Estimates for ideal, clean interfaces

ML-estimated r²SCAN+rVV10 run on hexagonal Zr(10-11)/FeB-type ZrGe(110) interface finished: work of separation W_sep = 2.99 J/m^2
ML-estimated r²SCAN+rVV10 run on hexagonal Ru(10-11)/rhombohedral Y2C(0001) interface finished: work of separation W_sep = 3.71 J/m^2
ML-estimated r²SCAN+rVV10 run on C2/m ZnV2O6(001) on Pmc21 ScAlN2(110) [wurtzite (10-10)] finished: work of separation W_sep = 2.11 J/m^2
ML-estimated r²SCAN+rVV10 run on β′-TaRu(111)/cubic TiW(110) [bcc (110)] interface finished: work of separation W_sep = 4.9 J/m^2
ML-estimated r²SCAN+rVV10 run on bcc Na(111)/cubic Sr3SnO(100) interface finished: work of separation W_sep = 0.79 J/m^2
ML-estimated r²SCAN+rVV10 run on hexagonal NbAu2(11-20)/tetragonal ZnSiAs2(110) interface (remark: this method failed a lab check: work of separation) finished: work of separation W_sep = 1.99 J/m^2
ML-estimated r²SCAN+rVV10 run on hexagonal Sr(10-11)/AlB2-type ThNi2(10-10) interface finished: work of separation W_sep = 2.44 J/m^2
ML-estimated r²SCAN+rVV10 run on Ta(110) in contact with HfO2(111) (baddeleyite type) (remark: this method failed a lab check: a work of adhesion's change between two substrates) finished: work of separation W_sep = 2.26 J/m^2
ML-estimated r²SCAN+rVV10 run on hexagonal Ti(10-10)/cubic Fe(100) interface finished: work of separation W_sep = 5.24 J/m^2
ML-estimated r²SCAN+rVV10 run on P63/mmc PdTe(10-10) on I-42m Cu2CdSnS4(001) (remark: this method failed a lab check: work of separation) finished: work of separation W_sep = 0.41 J/m^2
ML-estimated r²SCAN+rVV10 run on Zn(0001) in contact with Ta-terminated 211 MAX-structured Ta2AlC(0001) (remark: this method has passed no lab check, and failed one on pairs that react) finished: work of separation W_sep = 3.54 J/m^2
ML-estimated r²SCAN+rVV10 run on P6422 TaSi2(10-10) on Fd-3m ZrW2(110) finished: work of separation W_sep = 5.3 J/m^2
ML-estimated r²SCAN+rVV10 run on rhombohedral LiCoO2(10-14)/tetragonal Cu2ZnSnSe4(100) interface finished: work of separation W_sep = 0.38 J/m^2
ML-estimated r²SCAN+rVV10 run on Sr(111) in contact with matlockite-structured LaOBr(001) (remark: this method failed a lab check: a work of adhesion's change between two substrates) finished: work of separation W_sep = 0.4 J/m^2
ML-estimated r²SCAN+rVV10 run on I-43d Cu15Si4(100) on P63/mmc Ru(0001) finished: work of separation W_sep = 3.85 J/m^2
ML-estimated r²SCAN+rVV10 run on CoAl(110) in contact with ζ-Fe2N-structured W2C(111) (remark: this method has passed no lab check, and failed one on pairs that react) finished: work of separation W_sep = 3.53 J/m^2
ML-estimated r²SCAN+rVV10 run on P63/m Ti3Se4(10-10) on P3121 GaPO4(10-10) (remark: this method failed a lab check: work of separation) finished: work of separation W_sep = 1.05 J/m^2
ML-estimated r²SCAN+rVV10 run on cubic FeCo(110)/rhombohedral NaHoS2(0001) interface (remark: this method failed a lab check: work of separation) finished: work of separation W_sep = 0.51 J/m^2
ML-estimated r²SCAN+rVV10 run on β-Ta2N(11-2-1)/L10 MnPt(101) interface finished: work of separation W_sep = 3.71 J/m^2
ML-estimated r²SCAN+rVV10 run on tetragonal Pd4Se(100)/cubic KZnF3(110) interface (remark: this method failed a lab check: work of separation) finished: work of separation W_sep = 0.63 J/m^2
ML-estimated r²SCAN+rVV10 run on bcc W(100)/cubic MgPd(110) interface finished: work of separation W_sep = 3.36 J/m^2
ML-estimated r²SCAN+rVV10 run on cubic CoSi(110)/tetragonal CdZnTe2(001) [zincblende (100)] interface (remark: this method failed a lab check: work of separation) finished: work of separation W_sep = 0.72 J/m^2
ML-estimated r²SCAN+rVV10 run on orthorhombic ZrSi(001)/hexagonal K3As(0001) interface (remark: this method failed a lab check: work of separation) finished: work of separation W_sep = 0.86 J/m^2
ML-estimated r²SCAN+rVV10 run on hcp Er(10-10)/rutile IrO2(101) interface finished: work of separation W_sep = 5.9 J/m^2